Estimates from a network trained on simulations for materials that may not exist (not first-principles results).

[ML-HSE06 + spin-orbit coupling] interface of Al0.125Ga0.875As0.5625P0.4375 with InGaP (62.5% In), coherently strained to (110)-oriented Ge (remark: this method failed a lab check): hole barrier from the first layer into the second = 0.17 eV
[ML-HSE06 + spin-orbit coupling] interface of GaAs with In0.125Ga0.875As0.9375P0.0625, coherently strained to (001)-oriented In0.375Al0.625As (remark: this method failed a lab check): hole barrier from the first layer into the second = 0.04 eV
[ML-HSE06 + spin-orbit coupling] interface of AlAs with AlAsP (68.75% P), coherently strained to (001)-oriented In0.0625Al0.9375P (remark: this method failed a lab check): hole barrier from the first layer into the second = 0.45 eV
[ML-HSE06 + spin-orbit coupling] interface of InGaSb (18.75% In) with InAs, coherently strained to (001)-oriented MgS0.125Te0.875 (remark: this method failed a lab check): hole barrier from the first layer into the second = 0.49 eV
[ML-HSE06 + spin-orbit coupling] interface of CdSe with In0.875Ga0.125P0.75Sb0.25, coherently strained to (001)-oriented GaAs (remark: this method failed a lab check): hole barrier from the first layer into the second = -0.90 eV
[ML-HSE06 + spin-orbit coupling] In0.3125Ga0.6875As/Al0.8125Ga0.1875As0.8125Sb0.1875 on Zn0.375Cd0.625Se(001) (remark: this method failed a lab check): hole barrier from the first layer into the second = 0.21 eV
[ML-HSE06 + spin-orbit coupling] Al0.0625Ga0.9375As0.5Sb0.5/CdS0.625Se0.375 on InAs(001) (remark: this method failed a lab check): hole barrier from the first layer into the second = 1.46 eV
[ML-HSE06 + spin-orbit coupling] interface of HgZnTe (6.25% Hg) with AlAsSb (87.5% Sb), coherently strained to (110)-oriented InAs (remark: this method failed a lab check): hole barrier from the first layer into the second = -0.29 eV
[ML-HSE06 + spin-orbit coupling] interface of In0.375Ga0.625As0.875Sb0.125 with ZnTe, coherently strained to (001)-oriented GaAs0.25Sb0.75 (remark: this method failed a lab check): hole barrier from the first layer into the second = 0.24 eV
[ML-HSE06 + spin-orbit coupling] interface of AlN with In0.0625Al0.8125Ga0.125N, coherently strained to (0001)-oriented GaN (remark: this method failed a lab check): hole barrier from the first layer into the second = -0.03 eV
[ML-HSE06 + spin-orbit coupling] interface of CdS with Al0.75Ga0.25As0.875P0.125, coherently strained to (001)-oriented GaAs (remark: this method failed a lab check): hole barrier from the first layer into the second = -1.02 eV
[ML-HSE06 + spin-orbit coupling] interface of In0.9375Al0.0625As0.875Sb0.125 with In0.75Ga0.25As0.875P0.125, coherently strained to (001)-oriented GaSb (remark: this method failed a lab check): hole barrier from the first layer into the second = 0.04 eV
[ML-HSE06 + spin-orbit coupling] interface of ZnCdSe (62.5% Zn) with MgS0.5Se0.375Te0.125, coherently strained to (001)-oriented InP (remark: this method failed a lab check): hole barrier from the first layer into the second = 0.53 eV
[ML-HSE06 + spin-orbit coupling] interface of SiGe (31.25% Ge) with SiGe (78.125% Ge), coherently strained to (001)-oriented Si (remark: this method failed a lab check): hole barrier from the first layer into the second = -0.49 eV
[ML-HSE06 + spin-orbit coupling] interface of AlN with In0.0625Al0.4375Ga0.5N, coherently strained to (0001)-oriented ZnO (remark: this method failed a lab check): hole barrier from the first layer into the second = -0.23 eV
[ML-HSE06 + spin-orbit coupling] interface of Hg0.125Zn0.75Mg0.125S with Al0.9375Ga0.0625As0.3125P0.6875, coherently strained to (001)-oriented MgSe (remark: this method failed a lab check): hole barrier from the first layer into the second = -0.67 eV
[ML-HSE06 + spin-orbit coupling] interface of Zn0.1875Cd0.0625Mg0.75Te with HgCdTe (50% Hg), coherently strained to (110)-oriented CdTe (remark: this method failed a lab check): hole barrier from the first layer into the second = -0.72 eV
[ML-HSE06 + spin-orbit coupling] interface of InAlAs (56.25% In) with In0.4375Al0.5625As0.75P0.25, coherently strained to (001)-oriented InP (remark: this method failed a lab check): hole barrier from the first layer into the second = 0.11 eV
[ML-HSE06 + spin-orbit coupling] In0.625Al0.375P/AlAs0.8125P0.1875 on GaAs0.75P0.25(001) (remark: this method failed a lab check): hole barrier from the first layer into the second = 0.03 eV
[ML-HSE06 + spin-orbit coupling] interface of AlPSb (81.25% Sb) with Al0.5Ga0.5As0.3125Sb0.6875, coherently strained to (001)-oriented InP (remark: this method failed a lab check): hole barrier from the first layer into the second = -0.17 eV
[ML-HSE06 + spin-orbit coupling] interface of GaP with Al0.125Ga0.875As0.125P0.875, coherently strained to (001)-oriented GaAs (remark: this method failed a lab check): hole barrier from the first layer into the second = 0.03 eV
[ML-HSE06 + spin-orbit coupling] interface of In0.8125Ga0.1875As0.875Sb0.125 with InGaAs (93.75% In), coherently strained to (001)-oriented Al0.5625Ga0.4375Sb (remark: this method failed a lab check): hole barrier from the first layer into the second = 0.12 eV
[ML-HSE06 + spin-orbit coupling] interface of ZnCdSe (56.25% Zn) with InAlAs (62.5% In), coherently strained to (001)-oriented Zn0.625Cd0.375Se (remark: this method failed a lab check): hole barrier from the first layer into the second = -0.75 eV
[ML-HSE06 + spin-orbit coupling] interface of AlGaSb (87.5% Al) with InGaAs (81.25% In), coherently strained to (001)-oriented In0.9375Ga0.0625P (remark: this method failed a lab check): hole barrier from the first layer into the second = 0.44 eV
[ML-HSE06 + spin-orbit coupling] interface of ZnMgS (43.75% Zn) with AlAsP (50% P), coherently strained to (001)-oriented GaAs (remark: this method failed a lab check): hole barrier from the first layer into the second = -1.48 eV
[ML-HSE06 + spin-orbit coupling] interface of InGaP (93.75% In) with In0.4375Ga0.5625As0.9375Sb0.0625, coherently strained to (001)-oriented InP (remark: this method failed a lab check): hole barrier from the first layer into the second = -0.51 eV
[ML-HSE06 + spin-orbit coupling] interface of HgMgS (31.25% Hg) with CdMgS (31.25% Cd), coherently strained to (001)-oriented Al0.375Ga0.625As (remark: this method failed a lab check): hole barrier from the first layer into the second = 0.36 eV
[ML-HSE06 + spin-orbit coupling] Bi/GaP0.5Sb0.5 on GaAs(001) (remark: this method failed a lab check): hole barrier from the first layer into the second = 0.94 eV
[ML-HSE06 + spin-orbit coupling] interface of In0.3125Al0.125Ga0.5625N with AlGaN (62.5% Al), coherently strained to (0001)-oriented ZnO (remark: this method failed a lab check): hole barrier from the first layer into the second = 0.47 eV
[ML-HSE06 + spin-orbit coupling] interface of InGaAs (93.75% In) with In0.75Al0.25As0.375P0.625, coherently strained to (001)-oriented In0.5Al0.5As (remark: this method failed a lab check): hole barrier from the first layer into the second = 0.50 eV
[ML-HSE06 + spin-orbit coupling] interface of In0.125Al0.125Ga0.75As with Al0.375Ga0.625As0.6875Sb0.3125, coherently strained to (001)-oriented Al0.125Ga0.875P (remark: this method failed a lab check): hole barrier from the first layer into the second = -0.36 eV
[ML-HSE06 + spin-orbit coupling] Al0.125Ga0.875As/In0.125Al0.75Ga0.125As0.4375Sb0.5625 on GaAs(001) (remark: this method failed a lab check): hole barrier from the first layer into the second = -0.53 eV